Surrogate-model predictions

Calculations on a LaCd(110)/SiS2(100) junction with estimated r2SCAN+rVV10 (remark: this method failed a lab check: work of separation) yield a W_sep of 0.43 J/m2.
Calculations on P63/mmc Pt2B(10-10) on P42/mnm CrO2(101) with estimated r2SCAN+rVV10 yield a W_sep of 2.28 J/m2.
With estimated r2SCAN+rVV10, we obtain for a NiSi2(111)/PbTi3O7(001) junction (remark: this method failed a lab check: work of separation) a W_sep of 1.62 J/m2.
With estimated r2SCAN+rVV10, we obtain for R-3c LaAlO3(10-14) on F-43m HoNiSb(110) a W_sep of 1.37 J/m2.
With estimated r2SCAN+rVV10, we obtain for a Rh(111)/LaRu2(111) junction a W_sep of 3.68 J/m2.
Calculations on Ca(001) on Ti-ended PbTiO3(100) (tetragonal perovskite structure) with estimated r2SCAN+rVV10 (remark: this method failed a lab check: a work of adhesion's change between two substrates) yield a W_sep of 2.61 J/m2.
With estimated r2SCAN+rVV10, we obtain for I4/mmm Pt2Si(101) on I41/a SrWO4(112) (remark: this method failed a lab check: work of separation) a W_sep of 0.67 J/m2.
Calculations on a MgAg(111)/PtSn(10-10) junction with estimated r2SCAN+rVV10 yield a W_sep of 2.09 J/m2.
Calculations on a LaGa2(0001)/LaZn(110) junction with estimated r2SCAN+rVV10 yield a W_sep of 2.52 J/m2.
Calculations on the Sc-terminated ScB2(0001)/Mg(0001) interface with estimated r2SCAN+rVV10 (remark: this method has passed no lab check, and failed one on pairs that react) yield a W_sep of 1.93 J/m2.
With estimated r2SCAN+rVV10, we obtain for a HfTe3(001)/NaMgAs(001) junction (remark: this method failed a lab check: work of separation) a W_sep of 0.43 J/m2.
With estimated r2SCAN+rVV10, we obtain for a FeSn(20-21)/Ir(110) junction a W_sep of 3.83 J/m2.